To the reader: each result here is what a machine-learned model estimates the named functional would give, not a calculation or measurement. Some random noise has been added.

Note that the ML-HSE06 pair binding strength (energy by which the neutral pair lies below its separate neutral constituents) for the B interstitial and the Pd_Ge substitutional defect side by side in rutile GeO2 is 2.9 eV.
For a single Ga vacancy and one W atom in place of a host Ga atom in adjacent positions in the GaP (F-43m) lattice, ML-HSE06 gives the neutral-pair binding energy as 0.9 eV.
Method: ML-HSE06; property: association energy (energy released on pairing, with all species neutral); structure: a single vanadium interstitial directly beside the Zr interstitial in α-quartz SiO2; value: 1.2 eV.
Turning to K(110) in contact with rock salt-type TiC(110) across an interface containing a sheet density of 1.3e15 O atoms per cm² (remark: not checked against measurements), the ML-r2SCAN relaxed separation work (lower of the values for leaving the impurity on the film or on the substrate) amounts to 1.54 J/m².
The pair binding energy for a defect pair in BeO (P63mc) with the H_i defect next to Sb substituting for Be (remark: all defects neutral), according to ML-HSE06, is 0.68 eV.
If ML-HSE06 is used for a vacancy with two Bi on neighbouring lattice sites in silicon (remark: all defects neutral), the resulting cumulative binding energy is 3.6 eV.
Using ML-HSE06, we find that the neutral-pair binding energy (positive when the pair is more stable than its separate neutral parts) for the H-on-Sb substitution and one Sr atom in place of a host Ga atom in adjacent positions in the zinc-blende GaSb lattice is 2.5 eV.
For the Au_i defect at the Y5Sn3/Si(001) interface (remark: an idealized interface), the segregation energy (final minus initial energy as the dopant leaves the semiconductor interior for the best interface site) at the ML-r2SCAN level of theory is about -2.2 eV.
We report the ML-r2SCAN+rVV10 separation energy per unit area (after relaxation, impurity kept on the side that minimizes the energy) for Rh(111) deposited over F at a coverage of 0.80 ML on TiO2(101) (rutile structure) (remark: this method failed a lab check: a work of adhesion's change between two substrates) as 1.1 J/m².
What does ML-HSE06 give for the binding energy (separated minus paired, all defects neutral) of the first-neighbour pair formed by a single Te atom replacing N and Te at a site normally held by N in wurtzite AlN? -0.1 eV.
The entry for one Se atom in place of a host O atom with a single B interstitial as its nearest neighbour in bixbyite In2O3 records the ML-HSE06 pair binding strength (energy by which the neutral pair lies below its separate neutral constituents) as about 0.39 eV.
For an interstitial Co atom and La on the Si sublattice side by side in SiGe, ordered as zinc blende (the real alloy is random), the pair stabilization energy (energy saved by combining two neutral defects into a neutral complex) at the ML-HSE06 level of theory is 1.9 eV.
According to ML-r2SCAN+rVV10, the relaxed work of separation for the TiAl(101)/fluorite-type NiSi2(111) boundary decorated with S at an areal density of 5.0 nm^-2 (remark: this method has passed no lab check, and failed one on pairs that react) equals about 0.8 J/m2.
